Estimates, from a fitted model

# ML-estimated enthalpy of formation from the elements [eV/at.]; ML-estimated average atomic volume [Å³]; ML-estimated melting point [kelvin]
VH5 | 0.07 7.54 414
MnNi2As | -0.33 12.33 1277
LuF2 | -3.6 14.08 1504
Rb4ZnO3 | -1.4 22.6 978
Nb0.9Ta0.1AlO4 | -3.2 11.70 1914
PtF2 | -1.2 13.64 1049
AlGe (Pnma) | -0.07 20.3 858
CrIr (P4/mmm) | -0.18 13.22 2292